Estimated by a model fitted to DFT

Within ML-predicted DFT-HSE06, a cadmium substitutional on gallium paired with a zinc substitutional on gallium in hexagonal GaN (remark: shallow levels aren't counted) is found to have an acceptor ionization energy (0/-) of 0.43 eV.
A lanthanum substitutional on indium paired with a magnesium substitutional on indium in monoclinic InGaZnO4 (space group P2/m) (modeled as an ordered alloy) was studied in ML-DFT-HSE06 (remark: shallow levels aren't counted), where its (+/0) donor level above the valence band equals 0.26 eV.
Within surrogate DFT-HSE06, a silver substitutional on hafnium paired with a tungsten substitutional on hafnium in monoclinic HfO2 is found to have a pair binding energy (positive if bound) for (Ag_Hf-W_Hf)^2+ formed from Ag_Hf^0 + W_Hf^2+ of 0.29 eV.
Interstitial boron diffusion in diamond-cubic C (space group Fd-3m) (triply positive) was studied in surrogate DFT-r2SCAN, where its migration barrier equals 1.37 eV.
Within surrogate DFT-HSE06, the tellurium–vacancy pair moving on the oxygen sublattice in rock-salt MgO (space group Fm-3m) (doubly positive) is found to have a migration barrier of 3.24 eV.
Within ML-DFT-HSE06, a silicon antisite on the nitrogen site paired with a manganese interstitial defect in β-Si3N4 is found to have a pair binding energy (positive if bound) for (Si_N-Mn_i)^4+ formed from Si_N^+ + Mn_i^3+ of -0.23 eV.
Interstitial beryllium diffusion in orthorhombic YF3 (space group Pnma) (doubly positive) was studied in ML-predicted DFT-r2SCAN, where its migration barrier equals 0.97 eV.
Fe migration by the interstitial mechanism in ZrO2 (space group P42/nmc) (tetragonal, charge +3) was studied in ML-predicted DFT-r2SCAN, where its migration barrier equals 2.3 eV.
As on N's site next to a vacancy of Al in wurtzite AlN (space group P63mc) was studied in surrogate DFT-HSE06, where its pair binding energy (positive if bound) for (As_N-V_Al)^3- formed from As_N^0 + V_Al^3- equals 1.55 eV.
Within estimated DFT-HSE06, Ge on La's site next to In on La's site in hexagonal La2O3 (space group P-3m1) is found to have a pair binding energy (positive if bound) for Fermi energy at mid-gap of 0.32 eV.
An iron substitutional on hafnium paired with a nitrogen substitutional on oxygen in monoclinic ordered Hf0.5Zr0.5O2 (space group Pc) (modeled as an ordered alloy) was studied in ML-DFT-HSE06, where its pair binding energy (positive if bound) for (Fe_Hf-N_O)^4- formed from Fe_Hf^3- + N_O^- equals -0.5 eV.
Within surrogate DFT-r2SCAN, interstitial palladium diffusion in rutile GeO2 (space group P42/mnm) (net charge 0) is found to have a migration barrier of 0.38 eV.
Within ML-predicted DFT-HSE06, a vacancy of Ga next to interstitial O in β-Ga2O3 (space group C2/m) is found to have a pair binding energy (positive if bound) for (V_Ga-O_i)^- formed from V_Ga^- + O_i^0 of 1.95 eV.
Within estimated DFT-HSE06, phosphorus at a substitutional site paired with a sodium interstitial defect in diamond cubic Si is found to have a pair binding energy (positive if bound) for (P_Si-Na_i)^0 formed from P_Si^+ + Na_i^+ + 2 e⁻ of 0.07 eV.
The bromine–vacancy pair moving on the oxygen sublattice in rutile TiO2 (space group P42/mnm) (singly positive) was studied in surrogate DFT-r2SCAN, where its migration barrier equals 2.21 eV.
The magnesium–vacancy pair moving on the zinc sublattice in zinc-blende ZnTe (space group F-43m) (doubly negative) was studied in ML-predicted DFT-HSE06, where its migration barrier equals 1.28 eV.